Within ML-DFT-r2SCAN, crystalline TaTiN2 on amorphous HfO2 with 7 O/nm² between them (remark: a learned potential made the glass; this method failed a lab check) is found to have a gate electrode EWF of 5.18 eV. Y3Nb on amorphous Al2O3 was studied in ML-DFT-r2SCAN (remark: a learned potential made the glass; this method failed a lab check), where its gate electrode EWF equals 3.40 eV. Within ML-DFT-r2SCAN, crystalline Rh$_3$InN$_4$/a-Al$_2$O$_3$ (remark: a learned potential made the glass; this method failed a lab check) is found to have a gate electrode EWF of 4.28 eV. Within ML-DFT-r2SCAN, crystalline MoZrN$_2$/a-HfSiO$_4$ (remark: a learned potential made the glass; this method failed a lab check) is found to have a gate electrode EWF of 3.83 eV. Mo$_3$Ir/a-HfO$_2$, interfacial oxygen 7 nm⁻² was studied in ML-DFT-r2SCAN (remark: a learned potential made the glass; this method failed a lab check), where its gate electrode EWF equals 4.67 eV. Within ML-DFT-r2SCAN, CoSr/a-ZrO$_2$, interfacial oxygen 4.5 nm⁻² (remark: a learned potential made the glass; this method failed a lab check) is found to have a gate electrode EWF of 3.49 eV. Within ML-DFT-r2SCAN, crystalline W$_3$HfC$_4$/a-Al$_2$O$_3$ (remark: a learned potential made the glass; this method failed a lab check) is found to have a gate electrode EWF of 3.96 eV. Bi3Co on amorphous ZrO2 was studied in ML-DFT-r2SCAN (remark: a learned potential made the glass; this method failed a lab check), where its gate electrode EWF equals 4.37 eV. Within ML-DFT-r2SCAN, crystalline Nb$_3$Sc/a-Al$_2$O$_3$, interfacial oxygen 2 nm⁻² (remark: a learned potential made the glass; this method failed a lab check) is found to have a gate electrode EWF of 3.70 eV. LuW/a-HfSiO$_4$, interfacial oxygen 7 nm⁻² was studied in ML-DFT-r2SCAN (remark: a learned potential made the glass; this method failed a lab check), where its gate electrode EWF equals 3.70 eV. CaSi/a-SiO$_2$ was studied in ML-DFT-r2SCAN (remark: a learned potential made the glass; this method failed a lab check), where its gate electrode EWF equals 3.01 eV. Within ML-DFT-r2SCAN, V$_3$Re/a-HfO$_2$ (remark: a learned potential made the glass; this method failed a lab check) is found to have a gate electrode EWF of 3.82 eV. Within ML-DFT-r2SCAN, crystalline Ta$_3$WN$_4$/a-Al$_2$O$_3$, interfacial oxygen 7 nm⁻² (remark: a learned potential made the glass; this method failed a lab check) is found to have a gate electrode EWF of 5.71 eV. crystalline WZrN$_2$/a-Al$_2$O$_3$, interfacial oxygen 2 nm⁻² was studied in ML-DFT-r2SCAN (remark: a learned potential made the glass; this method failed a lab check), where its gate electrode EWF equals 4.61 eV. Within ML-DFT-r2SCAN, BaPb on amorphous HfO2 with 2 O/nm² between them (remark: a learned potential made the glass; this method failed a lab check) is found to have a gate electrode EWF of 3.55 eV. Within ML-DFT-r2SCAN, crystalline IrZn/a-ZrO$_2$ (remark: a learned potential made the glass; this method failed a lab check) is found to have a gate electrode EWF of 4.48 eV. LuPt on amorphous HfSiO4 was studied in ML-DFT-r2SCAN (remark: a learned potential made the glass; this method failed a lab check), where its gate electrode EWF equals 3.91 eV. Within ML-DFT-r2SCAN, Ru$_3$Ca/a-Al$_2$O$_3$, interfacial oxygen 4.5 nm⁻² (remark: a learned potential made the glass; this method failed a lab check) is found to have a gate electrode EWF of 3.62 eV. AuTc/a-HfO$_2$ was studied in ML-DFT-r2SCAN (remark: a learned potential made the glass; this method failed a lab check), where its gate electrode EWF equals 4.56 eV. Within ML-DFT-r2SCAN, MoN/a-HfO$_2$ (remark: a learned potential made the glass; this method failed a lab check) is found to have a gate electrode EWF of 4.13 eV. Within ML-DFT-r2SCAN, TaW/a-ZrO$_2$, interfacial oxygen 7 nm⁻² (remark: a learned potential made the glass; this method failed a lab check) is found to have a gate electrode EWF of 4.12 eV. Within ML-DFT-r2SCAN, crystalline Mo3ScN4 on amorphous ZrO2 with 7 O/nm² between them (remark: a learned potential made the glass; this method failed a lab check) is found to have a gate electrode EWF of 4.97 eV. largely disordered MgRu/a-HfO$_2$ was studied in ML-DFT-r2SCAN (remark: a learned potential made the glass; this method failed a lab check), where its gate electrode EWF equals 3.74 eV. Within ML-DFT-r2SCAN, Ru$_3$Ta/a-ZrO$_2$, interfacial oxygen 4.5 nm⁻² (remark: a learned potential made the glass; this method failed a lab check) is found to have a gate electrode EWF of 4.49 eV.